These calculated values have been blurred a little, so none is exact

1. 4H-SiC in P63mc, nearest-neighbor pair of boron on the silicon site and boron at a silicon site: approximate HSE06 E(-1/-2) − E_VBM 1.23 eV
2. 2H-MoS2 in P63/mmc, N_S-Se_S pair: approximate HSE06 (remark: N_S–Se_S(-1) has its parts in two layers) pair binding energy (N_S(-1) + Se_S(0) → N_S–Se_S(-1)) 0.04 eV
3. HfZrO4 in Pc, complex of a C_O substitution and fluorine replacing an oxygen atom, an ordered alloy: approximate HSE06 pair binding energy at total charge -3 0.17 eV
4. low quartz (SiO2), single N atom replacing O as a nearest neighbour of a single F interstitial: approximate HSE06 (remark: N_O–F_i can rearrange into a lower defect; F_i can rearrange into a lower defect) binding energy (positive if they attract) (N_O(0) + F_i(-1) → N_O–F_i(-1)) 0.49 eV
5. wurtzite GaN, F_N-Sc_Ga pair: approximate HSE06 reaction energy gain for F_N(+2) + Sc_Ga(0) → F_N–Sc_Ga(+2) -0.09 eV
6. AlN, +1 state of Br interstitial, wurtzite: approximate r2SCAN (remark: In r2SCAN another form that isn't compact lies up to 0.2 eV below the one that the barrier counts from) migration barrier (in all three dimensions) 1.64 eV
7. HfO2 in Pca21, 1NN complex of N at a site normally held by O with the Ta-on-Hf substitution: approximate HSE06 (remark: some electrons of N_O–Ta_Hf(-3) may be the host's own) binding energy (positive if they attract) (N_O(-1) + Ta_Hf(-2) → N_O–Ta_Hf(-3)) -0.23 eV
8. β-Ga2O3 in C2/m, nearest-neighbor pair of In substituting for Ga and F replacing an O atom: approximate HSE06 binding energy (positive if they attract) (between neutral defects) -0.32 eV
9. crystalline InGaZnO4, with Ga and Zn ordered in rows, first-neighbour pair formed by one Al atom in place of a host Zn atom and the Zn monovacancy: approximate HSE06 (remark: the host may rearrange around v_Zn(0)) E_B (neutral) 2.51 eV
10. zinc-blende ZnS, +2 state of Be(i): approximate r2SCAN migration barrier (in all three dimensions) 0.78 eV
11. h-BN in P63/mmc, Mg on B's site next to interstitial H: approximate HSE06 pair binding energy at total charge +1 2.36 eV
12. rutile GeO2, Sn_int in charge state +4: approximate r2SCAN migration barrier (along [0 1 0]) 2.55 eV
13. anatase (TiO2), Y_Ti substitutional defect as a nearest neighbour of the Y-on-Ti substitution: approximate HSE06 location of ε(0/-1) above the valence band edge 1.24 eV
14. bixbyite Y2O3, interstitial O paired with a single H interstitial at nearest-neighbour distance: approximate HSE06 energy released by the reaction H_i(-1) + O_i(-2) → H_i–O_i(-3) -0.12 eV
15. Cu2O in Pn-3m, Cr interstitial in the +1 charge state, cuprite, unpaired electrons: 5: approximate r2SCAN (remark: The search reached its limit of time before it had tried every likely hop, so a lower path is likelier than usual; In HSE06, in the smaller cell, the end of a hop relaxed to below the form that HSE06's barrier counts from, so that barrier may be too low by about 0.2 eV) migration barrier (in all three dimensions) 1.19 eV
16. rhombohedral LaAlO3, Ca on La's site next to a vacancy of Al: approximate HSE06 (remark: the host may rearrange around Ca_La–v_Al(+1); a lower state of Ca_La–v_Al(+1) may be missing; the host may rearrange around v_Al(+2); a lower state of v_Al(+2) may be missing) binding energy of the +1 complex 1.91 eV
17. monoclinic ZrO2, 1NN complex of the Ge_Zr substitutional defect with Ga occupying one Zr site: approximate HSE06 (remark: the host may rearrange around Ga_Zr–Ge_Zr(+2); the host may rearrange around Ga_Zr(+1)) energy lowering upon pairing, Ga_Zr(+1) + Ge_Zr(+1) → Ga_Zr–Ge_Zr(+2) 0.65 eV
18. InP in F-43m, 0 state of mobile interstitial S, zinc-blende: approximate r2SCAN diffusion barrier (in all three dimensions) 0.91 eV
19. Si2N2O, +1 state of Au in interstitial configuration, orthorhombic: approximate r2SCAN migration energy (along [0 0 1]) 0.59 eV
20. Al2O3, Mg_Al bound to a nearest-neighbour Al vacancy in charge state -4, corundum: approximate r2SCAN (remark: 1 of the search's elastic bands or relaxations gave no result, which could hide a lower path; The guest and the vacancy have formal charges of one sign, so they may repel, and be kept together only by the definition) migration enthalpy (within the (0 0 1) plane) 2.79 eV
21. bixbyite In2O3, substitutional Mo on the In site with one Si atom in place of a host In atom as its nearest neighbour: approximate HSE06 ε(+4/+3) measured down from the conduction band edge 1 eV
22. cubic GaAs, C on the As site next to a vacancy on the As site: approximate HSE06 (remark: v_As can rearrange into a lower defect) binding energy of the 0 complex 0.23 eV
23. wurtzite ZnO, In atom occupying a Zn site paired with a missing Zn atom: approximate HSE06 energy lowering upon pairing, In_Zn(+1) + v_Zn(0) → In_Zn–v_Zn(+1) 0.17 eV
24. zinc-blende ZnTe, P on Te's site next to a vacancy of Zn: approximate HSE06 (remark: P_Te–v_Zn can rearrange into a lower defect) transition level for -2/-3 relative to the VBM 1.25 eV